At the ML-r2SCAN on a learned potential's paths level, O migration by the vacancy mechanism in Y4CO3 in Pm-3m (path: the easiest) shows a migration barrier of 2.9 eV.
According to ML-r2SCAN with HSE06 band edges, TaPd₃ on a N-terminated diamond(111) substrate (remark: this method failed a lab check) has an electron barrier of 1.0 eV.